A fitted model's guesses for real and hypothetical materials

Q: What does ML-r²SCAN give for trigonal CaVSbO6 (P-31c, #163) (remark: without LO-TO splitting)?
A: The highest zone-center phonon is 723 cm⁻¹.

Q: What does ML-r²SCAN give for a samarium contact to AlGaN2(0001)?
A: The interface energy is -1.17 J/m².

Task: estimate the ML-r²SCAN result for a Hf3Pd/amorphous alumina gate stack (remark: a learned potential made the glass).
Answer: unrelaxed work of separation 3.47 J/m²

Task: estimate the ML-r²SCAN result for triclinic Rb2Mg(H2P2O7)2·2H2O (P-1, #2) (remark: without LO-TO splitting).
Answer: highest zone-center phonon 3445 cm⁻¹

Task: estimate the ML-r²SCAN+rVV10 result for the interface between gallium(010) and Sr-terminated SrVO3(001) (remark: this method failed a lab check).
Answer: work of separation 0.87 J/m²

Q: What does an ML model of a learned potential give for a-Sc0.56Al0.26Ge0.18O1.59?
A: The density is 3.66 g/cm³.

Q: What does ML-HSE06 + spin-orbit coupling give for the zinc telluride/Hg0.125Zn0.875S0.375Te0.625 heterojunction on a (001) GaSb substrate (remark: this method failed a lab check)?
A: The electron barrier from the first layer into the second is -0.73 eV.

Task: estimate the ML-r²SCAN+rVV10 result for the α-In2Se3 monolayer (octahedral indium down)/copper(110) interface.
Answer: unrelaxed work of separation 1.42 J/m²

Task: estimate the ML-r²SCAN with HSE06 band edges result for Te vacancy in Y2Te2S (Pbcn) (in the growth that favours it most) (remark: further charges may be stable).
Answer: formation energy with Fermi level in mid gap 0.97 eV

Task: estimate the ML-HSE result for the hexagonal La3BeVSe7(11-20) surface (P63, #173) (from the bulk band edges).
Answer: ionization energy 4.12 eV

Task: estimate the ML-r²SCAN result for Rh3Si2Cu (P-62m).
Answer: plasma energy in r2SCAN 4.25 eV

Task: estimate the ML-r²SCAN result for a pair of Mg_Zn and Zn_Mg antisite defects in monoclinic MgZn3IrO6 (C2/c, #15) (charge: 0).
Answer: energy to exchange two nearby atoms -0.02 eV

Task: estimate the ML-r²SCAN, quasi-harmonic to first order result for tetragonal BaCa6La8N15 (P4/m, #83).
Answer: mean linear thermal expansion at 300 K by r2SCAN 12.6 10⁻⁶/K

Q: What does ML-r²SCAN+rVV10 give for Sn(100) on IrSi(011) (MnP structure) (remark: this method failed a lab check)?
A: The work of separation is 1.77 J/m².

Q: What does ML-r²SCAN+rVV10 give for trigonal Cs4Pt3O3(TeO3)2 (P31m, #157)?
A: The formation energy is -1.18 eV per atom.

Task: estimate the ML-r²SCAN result for trigonal NaSrCuF6 (P312, #149) (at 300 K).
Answer: isotopically pure lattice thermal conductivity 1.93 W/(m K)

Q: What does ML-r²SCAN+rVV10 give for tetragonal LaRhC2 (P41, #76)?
A: The shear modulus is 61 GPa.

Q: What does ML-HSE give for rhombohedral CaCdAlAsS2 (R3m, #160)?
A: The electronic permittivity is 5.95.

Task: estimate the ML-HSE06, on the structure from r²SCAN+U result for monoclinic Bi2FeAlO6 (Pc, #7).
Answer: electronic permittivity 5.52

Q: What does ML-r²SCAN give for monoclinic SbAsO4 (Pc, #7)?
A: The hole mass is 2.14 m_e.

Q: What does ML-r²SCAN give for Sc8P3N (P63mc)?
A: The estimated band gap is 0.00 eV.

Task: estimate the ML-r²SCAN result for orthorhombic Dy2YNb8O3 (Cmmm, #65).
Answer: phonon-limited resistivity at 300 K 41.6 μΩ cm

Task: estimate the ML-r²SCAN result for BiGaRuS6 (Fmm2) (remark: without LO-TO splitting).
Answer: highest zone-center phonon 428 cm⁻¹

Task: estimate the ML-r²SCAN+rVV10 result for Cmcm BaPd(010) on F-43m AlP(110) (remark: this method failed a lab check).
Answer: work of separation 0.99 J/m²